Q: What does ML-DFT (r2SCAN) give for Al1 In1 Rh2 Zr2 (P-62m)?
A: The bulk modulus (K) is 148 GPa.

Q: What does ML-DFT (r2SCAN) give for In1 La3 O6 (Cmc2_1)?
A: The bulk modulus (K) is 116 GPa.

Task: estimate the ML-DFT (r2SCAN) result for Ba2 O3 (C2/m).
Answer: bulk modulus (K) 69 GPa

Task: estimate the ML-DFT (r2SCAN) result for Pd8 Sb2 Ti1 (Immm).
Answer: bulk modulus (K) 155 GPa

Task: estimate the ML-DFT (r2SCAN) result for TaCoIrZn (C2/m).
Answer: bulk modulus (K) 228 GPa

Task: estimate the ML-r2SCAN+rVV10 result for Pt1 S6 Te2 (C2/m).
Answer: bulk modulus (K) 21 GPa

Q: What does ML-DFT (r2SCAN) give for Ir7 W1 (Fm-3m)?
A: The bulk modulus (K) is 329 GPa.

Q: What does ML-DFT (r2SCAN) give for Ga1 Ir1 V1 (P-6m2)?
A: The bulk modulus (K) is 202 GPa.

Q: What does ML-DFT (r2SCAN) give for PbSn2O6 (P42/mnm)?
A: The bulk modulus (K) is 185 GPa.

Task: estimate the ML-DFT (r2SCAN) result for Ba2 Ga1 Ir1 Rh1 (Imm2).
Answer: bulk modulus (K) 57 GPa

Q: What does ML-DFT (r2SCAN) give for C2 Mg1 O3 (Pnma)?
A: The bulk modulus (K) is 66 GPa.

Q: What does ML-DFT (r2SCAN) give for B6 Mg1 Sc2 (Immm)?
A: The bulk modulus (K) is 171 GPa.

Q: What does ML-DFT (r2SCAN) give for Sn4Ni5Al (P4/mmm)?
A: The bulk modulus (K) is 130 GPa.

Task: estimate the ML-DFT (r2SCAN) result for LiY4N4 (I4/mmm).
Answer: bulk modulus (K) 136 GPa

Task: estimate the ML-DFT (r2SCAN) result for Ir1 La2 Pd3 Si4 (P-4m2).
Answer: bulk modulus (K) 136 GPa

Task: estimate the ML-DFT (r2SCAN) result for B1 Ge1 O5 Y1 (P-1).
Answer: bulk modulus (K) 157 GPa

Q: What does ML-r2SCAN+rVV10 give for AlLu3Te6 (Cm)?
A: The bulk modulus (K) is 35 GPa.

Q: What does ML-DFT (r2SCAN) give for Cu10 Se10 Si1 Sn1 (P-6m2)?
A: The bulk modulus (K) is 69 GPa.

Q: What does ML-DFT (r2SCAN) give for Cs2 O9 Pb3 Sn1 (P6_3/m)?
A: The bulk modulus (K) is 73 GPa.

Q: What does ML-DFT (r2SCAN) give for Ag2 Ba5 In1 (I4/mcm)?
A: The bulk modulus (K) is 18 GPa.

Q: What does ML-r2SCAN+U give for Al1 Co1 Mo2 O8 (P-1)?
A: The bulk modulus (K) is 169 GPa.

Task: estimate the ML-DFT (r2SCAN) result for Be1 F1 O4 P1 Sr1 (Cc).
Answer: bulk modulus (K) 82 GPa

Task: estimate the ML-DFT (r2SCAN) result for Cu17 Sn2 (P2_1/c).
Answer: bulk modulus (K) 141 GPa

Task: estimate the ML-r2SCAN+U result for F12 Hf1 Na6 Ti1 (P3m1).
Answer: bulk modulus (K) 48 GPa

Q: What does ML-DFT (r2SCAN) give for Ba14 H5 N6 Rb11 (F-43m)?
A: The bulk modulus (K) is 10 GPa.

Q: What does ML-r2SCAN+rVV10 give for ordered Sn0.5Ge0.5Se (P2_1/m)?
A: The bulk modulus (K) is 27 GPa.

Task: estimate the ML-DFT (r2SCAN) result for Ga1 Mg2 O11 Sb1 Zn5 (C2/c).
Answer: bulk modulus (K) 156 GPa

Q: What does ML-DFT (r2SCAN) give for Ba3Sc2TiN3O (Pmn21)?
A: The bulk modulus (K) is 50 GPa.

Q: What does ML-DFT (r2SCAN) give for Cu1 In6 Sr1 (P4/mmm)?
A: The bulk modulus (K) is 49 GPa.

Task: estimate the ML-r2SCAN+U result for Cu1 O12 Ru2 Sr6 (P6_3mc).
Answer: bulk modulus (K) 111 GPa

Q: What does ML-DFT (r2SCAN) give for Ni4Cu2Zn (C2/m)?
A: The bulk modulus (K) is 188 GPa.

Task: estimate the ML-DFT (r2SCAN) result for Al1 Au4 (I4/m).
Answer: bulk modulus (K) 148 GPa